tetragonal Sr-Mg-In compound Sr₄Mg₃In in P4/mmm by ML-r²SCAN => G-modulus 14 GPa